Surrogate-model predictions

Ar(111) [Fm-3m]/Cu₂CdSiTe₄(001) [I-42m] junction
functional: ML-r2SCAN+rVV10
interface separation energy: 0.14 J m-2

Y₂BiO₂(101) [I4/mmm]/SrSn₂As₂(0001) [R-3m] junction
functional: ML-r2SCAN+rVV10
interface separation energy: 0.6 J m-2

Li(111) [Im-3m]/BaMg₂Sb₂(0001) [P-3m1] junction
functional: ML-r2SCAN+rVV10
remark: this method failed a lab check: work of separation
interface separation energy: 1.24 J m-2

ScPt(110) [Pm-3m]/Ba₂ZnAs₂(010) [Ibam] junction
functional: ML-r2SCAN+rVV10
remark: this method failed a lab check: work of separation
interface separation energy: 0.94 J m-2

AgCoO₂(0001) [P6₃/mmc]/Ta₃N₅(001) [Cmcm] junction
functional: ML-r2SCAN+rVV10
interface separation energy: 1.85 J m-2

Imm2 Cu2GeTe3(010) on Im-3m Mo(110)
functional: ML-r2SCAN+rVV10
interface separation energy: 2.45 J m-2

TbAs(100) [Fm-3m]/Pd(111) [Fm-3m] junction
functional: ML-r2SCAN+rVV10
interface separation energy: 2.77 J m-2

Sr(001) on Zr-ended CaZrO3(010) (orthorhombic perovskite structure)
functional: ML-r2SCAN+rVV10
remark: this method failed a lab check: a work of adhesion's change between two substrates
work of interfacial separation per unit area: 1.23 J m-2

Zr(0001) on Al-ended Nb2AlC(0001) (211 MAX structure)
functional: ML-r2SCAN+rVV10
remark: this method has passed no lab check, and failed one on pairs that react
work of interfacial separation per unit area: 3.67 J m-2

Pd(001)–BiOCl(001) interface
functional: ML-r2SCAN+rVV10
remark: this method failed a lab check: a work of adhesion's change between two substrates
work of interfacial separation per unit area: 0.69 J m-2

Ag(111)–Nb-terminated Nb₂AlC(0001) interface
functional: ML-r2SCAN+rVV10
remark: this method has passed no lab check, and failed one on pairs that react
work of interfacial separation per unit area: 3.28 J m-2

Fm-3m NiSi2(110) on Pnma Ni2Ge(100)
functional: ML-r2SCAN+rVV10
interface separation energy: 2.45 J m-2

P63/mmc V2AlC(0001) on Fm-3m LaSb(100)
functional: ML-r2SCAN+rVV10
interface separation energy: 2.47 J m-2

Pd(001)–Ti₂N(111) interface
functional: ML-r2SCAN+rVV10
remark: this method has passed no lab check, and failed one on pairs that react
work of interfacial separation per unit area: 4.03 J m-2

Ti(0001)–Ta-terminated Ta₂B(001) interface
functional: ML-r2SCAN+rVV10
remark: this method has passed no lab check, and failed one on pairs that react
work of interfacial separation per unit area: 4.66 J m-2

Cu(111) [Fm-3m]/NiSb₂(010) [Pnnm] junction
functional: ML-r2SCAN+rVV10
interface separation energy: 1.78 J m-2